## ScCuSe2 (space group P1, no. 1)
ML-r2SCAN results
predicted band-gap energy: 0.83 eV

## magnesium sulfide (space group Fm-3m, no. 225), Mg self-interstitial
ML-r2SCAN with HSE06 band edges results
remark: further charges may be stable
ε(+/0) − Ev: 3.64 eV

## OCu7 (space group Fm-3m), neutral O vacancy, O-rich
ML-r2SCAN results
E_form: 2.21 eV

## EuSc3S6 (space group P21/m, no. 11)
ML-r2SCAN results
remark: without LO-TO splitting
maximum zone-center phonon frequency (no LO-TO splitting): 364 cm-1

## (110)-oriented iron selenide surface (space group F-43m, no. 216)
ML-r2SCAN+rVV10 results
ionisation energy: 5.24 eV

## SrAl4CeN6 (space group Cm, no. 8)
ML-PBEsol results
εs: 19.1

## InGaTe2 (space group P-3m1)
ML-HSE06 results
predicted band-gap energy: 0.74 eV

## (001)-oriented Np3As5S surface (space group Pmmn, no. 59)
ML-RPBE results
H adsorption energy (RPBE): 0.16 eV